Machine-learning estimates, not calculations

[estimated r2SCAN] Sc2O3 [Ia-3], interstitial Hf atoms, q = +4, bixbyite: energy barrier for diffusion (excluding formation) = 2.32 eV
[ML-predicted HSE06] α-Al2O3, V_O defect immediately neighbouring one Li atom in place of a host Al atom (remark: shallow levels aren't counted): -1/-2 level, VBM-referenced = 5.27 eV
[estimated HSE06] alpha-quartz SiO2 [P3221], Nb on the Si site paired with Se replacing an O atom: binding energy of the +1 complex = 0.6 eV
[surrogate HSE06] rutile GeO2, B_Ge substitution next to substitutional Sr on the Ge sublattice: binding energy (positive if they attract) (B_Ge(-1) + Sr_Ge(-1) → B_Ge–Sr_Ge(-2)) = 0.88 eV